These calculated values have been blurred a little, so none is exact

- zinc-blende GaAs, Ga_As-Si_As complex: approximate HSE06 0/-1 thermodynamic level (from VBM) 0 eV
- monoclinic ZrO2, Ga atom occupying a Zr site next to substitutional La on the Zr sublattice: approximate HSE06 (remark: the host may rearrange around Ga_Zr–La_Zr(0)) thermodynamic charge transition level (0/-2) from the valence band 2.14 eV
- monoclinic HfO2 (P21/c), N on O's site next to interstitial Li: approximate HSE06 (remark: N_O–Li_i(+6) may not be converged; N_O–Li_i(+5) may not be converged) position of the +6/+5 level above the VBM 0.36 eV
- wurtzite AlN, extra N atom between lattice sites in the first coordination shell of the H_i defect: approximate HSE06 (remark: H_i–N_i(-4) may not be converged) ε(-2/-4) above the valence band maximum 5.62 eV